Estimated by a model fitted to DFT

At the ML-estimated r2SCAN+rVV10 level, a film of Co2AlSi2(0001) (P-3m1) on TmIn3(111) (Pm-3m) shows a work of separation W_sep of 2.2 J/m².
According to ML-estimated r2SCAN+rVV10, a film of cadmium(0001) (P63/mmc) on CuPN2(100) (I-42d) (remark: this method failed a lab check: work of separation) has a work of separation W_sep of 1.5 J/m².
According to ML-estimated r2SCAN+rVV10, Fm-3m Co2FeAl(100) on Pnnm In4Se3(010) (remark: this method failed a lab check: work of separation) has a work of separation W_sep of 1.5 J/m².
According to ML-estimated r2SCAN+rVV10, P4/nmm WO3(001) on F-43m NbFeSb(100) has a work of separation W_sep of 1.3 J/m².
According to ML-estimated r2SCAN+rVV10, P-3m1 Ta2C(01-11) on P4mm PbTiO3(100) (remark: this method failed a lab check: work of separation) has a work of separation W_sep of 2.4 J/m².
At the ML-estimated r2SCAN+rVV10 level, Fm-3m HgPo(110) on Ibam Ti6Ge5(010) shows a work of separation W_sep of 1.9 J/m².
According to ML-estimated r2SCAN+rVV10, the C54-structured titanium disilicide (010)–cadmium(0001) interface (remark: this method has passed no lab check, and failed one on pairs that react) has a work of separation W_sep of 1.4 J/m².
At the ML-estimated r2SCAN+rVV10 level, a film of tantalum nitride (10-11) (P-6m2) on rubidium trisulfide (010) (Cmc21) (remark: this method failed a lab check: work of separation) shows a work of separation W_sep of 3.2 J/m².
At the ML-estimated r2SCAN+rVV10 level, a film of Ti6Ge5(010) (Ibam) on thallium bismuth sulfide (10-11) (R-3m) (remark: this method failed a lab check: work of separation) shows a work of separation W_sep of 1.3 J/m².
According to ML-estimated r2SCAN+rVV10, a film of AuSn(0001) (P63/mmc) on boron subphosphide (10-11) (R-3m) (remark: this method failed a lab check: work of separation) has a work of separation W_sep of 2.4 J/m².
According to ML-estimated r2SCAN+rVV10, the TaN-terminated ε-TaN-structured tantalum nitride (0001)–strontium(111) interface (remark: this method has passed no lab check, and failed one on pairs that react) has a work of separation W_sep of 2.8 J/m².
At the ML-estimated r2SCAN+rVV10 level, a film of cesium(100) (Im-3m) on YPt2(100) (Fd-3m) shows a work of separation W_sep of 1.2 J/m².
At the ML-estimated r2SCAN+rVV10 level, Pm-3m LaZn(110) on Pm-3n V3Si(110) shows a work of separation W_sep of 3 J/m².
According to ML-estimated r2SCAN+rVV10, R-3c LaAlO3(10-14) on Pnma YAlO3(001) has a work of separation W_sep of 3.8 J/m².
According to ML-estimated r2SCAN+rVV10, Fd-3m C(100) on Pmmn CrSBr(001) has a work of separation W_sep of 0.7 J/m².
According to ML-estimated r2SCAN+rVV10, the calcium stannate (001)–cerium(111) interface (remark: this method failed a lab check: a work of adhesion's change between two substrates) has a work of separation W_sep of 3.7 J/m².
At the ML-estimated r2SCAN+rVV10 level, Pnma Pt3Ge2(100) on Pm-3m TbZn(110) shows a work of separation W_sep of 3.4 J/m².
According to ML-estimated r2SCAN+rVV10, Co(0001) on YAlO3(100) (orthorhombic perovskite structure) (remark: this method failed a lab check: a work of adhesion's change between two substrates) has a work of separation W_sep of 1.4 J/m².
According to ML-estimated r2SCAN+rVV10, a film of diiron boride (001) (I4/mcm) on lanthanum monotelluride (100) (Fm-3m) has a work of separation W_sep of 2 J/m².
According to ML-estimated r2SCAN+rVV10, Pm-3m RuAl(110) on Im-3m Nb(110) has a work of separation W_sep of 4.7 J/m².
At the ML-estimated r2SCAN+rVV10 level, a film of erbium(0001) (P63/mmc) on Ta3AlC2(0001) (P63/mmc) shows a work of separation W_sep of 3.8 J/m².
According to ML-estimated r2SCAN+rVV10, Im-3m W(110) on Cmcm YGe3(021) has a work of separation W_sep of 3.5 J/m².
According to ML-estimated r2SCAN+rVV10, P63/mcm Mn5Ge3(10-10) on P4/mbm RbAlF4(001) (remark: this method failed a lab check: work of separation) has a work of separation W_sep of 0.2 J/m².
According to ML-estimated r2SCAN+rVV10, P4/mmm FePt(001) on Fm-3m GeTe(100) (remark: this method failed a lab check: work of separation) has a work of separation W_sep of 2.6 J/m².